Machine-learning estimates, not calculations

Lu (0001) [P63/mmc] deposited on HfO2 (100) [Pca21] / estimated r2SCAN+rVV10 (remark: this method failed a lab check: work of separation) / work of separation W_sep 2.3 J/m2
TaB2 (0001) [P6/mmm] deposited on ScRh3 (111) [Pm-3m] / estimated r2SCAN+rVV10 / work of separation W_sep 5.4 J/m2
Y3TaO7 (010) [C2221] deposited on PrAlO3 (01-12) [R-3c] / estimated r2SCAN+rVV10 / work of separation W_sep 2 J/m2
BaMoO3 (100) [Pm-3m] deposited on Rb2PtS2 (001) [Immm] / estimated r2SCAN+rVV10 (remark: this method failed a lab check: work of separation) / work of separation W_sep 0.5 J/m2
Cr5B3 (101) [I4/mcm] deposited on Ca (100) [Fm-3m] / estimated r2SCAN+rVV10 / work of separation W_sep 2.6 J/m2
LaSe (100) [Fm-3m] deposited on NbO (100) [Pm-3m] / estimated r2SCAN+rVV10 / work of separation W_sep 2.3 J/m2
P42/nmc HfO2(100) on R-3m RbLaO2(10-14) / estimated r2SCAN+rVV10 / work of separation W_sep 1.9 J/m2
V3S (110) [I-42m] deposited on PbBr2 (100) [Pnma] / estimated r2SCAN+rVV10 (remark: this method failed a lab check: work of separation) / work of separation W_sep 0.8 J/m2
NbTe4 (111) [P4/mcc] deposited on Nb2Se (100) [C2/m] / estimated r2SCAN+rVV10 / work of separation W_sep 1.2 J/m2
NdTe (100) [Fm-3m] deposited on ZrN (100) [Fm-3m] / estimated r2SCAN+rVV10 / work of separation W_sep 1.2 J/m2
Ag (100) [Fm-3m] deposited on AcH2 (111) [Fm-3m] / estimated r2SCAN+rVV10 / work of separation W_sep 1.6 J/m2
SrMg (110) [Pm-3m] deposited on K2S (110) [Fm-3m] / estimated r2SCAN+rVV10 (remark: this method failed a lab check: work of separation) / work of separation W_sep 0.5 J/m2
Ni (100) [Fm-3m] deposited on Cs2ZrCl6 (111) [Fm-3m] / estimated r2SCAN+rVV10 (remark: this method failed a lab check: work of separation) / work of separation W_sep 0.5 J/m2
Ag2F (10-10) [P-3m1] deposited on Cr3C2 (100) [Pnma] / estimated r2SCAN+rVV10 / work of separation W_sep 2.8 J/m2
LaPb3 (110) [Pm-3m] deposited on SrPd2 (110) [Fd-3m] / estimated r2SCAN+rVV10 / work of separation W_sep 1.9 J/m2
Re(0001) on ZrSi2(001) (C49 structure) / estimated r2SCAN+rVV10 (remark: this method has passed no lab check, and failed one on pairs that react) / work of separation W_sep 4.1 J/m2
Ta4N5 (001) [I4/m] deposited on SnO2 (100) [P42/mnm] / estimated r2SCAN+rVV10 (remark: this method failed a lab check: work of separation) / work of separation W_sep 2.5 J/m2
LaGaO3 (110) [Pnma] deposited on La4Ti3O12 (0001) [R-3] / estimated r2SCAN+rVV10 / work of separation W_sep 1.5 J/m2
Li (110)/LaB6 (111) stack / estimated r2SCAN+rVV10 (remark: this method has passed no lab check, and failed one on pairs that react) / work of separation W_sep 1.4 J/m2
AlB2 (10-11) [P6/mmm] deposited on ZnTiO3 (0001) [R-3] / estimated r2SCAN+rVV10 (remark: this method failed a lab check: work of separation) / work of separation W_sep 1.3 J/m2
Ti (0001) [P63/mmc] deposited on B (10-11) [R-3m] / estimated r2SCAN+rVV10 (remark: this method failed a lab check: work of separation) / work of separation W_sep 5.8 J/m2
Ge2ON2 (010) [Cmc21] deposited on BeSe (110) [F-43m] / estimated r2SCAN+rVV10 / work of separation W_sep 1.9 J/m2
MnO2 (100) [P42/mnm] deposited on InP (110) [F-43m] / estimated r2SCAN+rVV10 / work of separation W_sep 1.3 J/m2
CaSnO3 (001) [Pnma] deposited on NdRhO3 (001) [Pnma] / estimated r2SCAN+rVV10 / work of separation W_sep 3.1 J/m2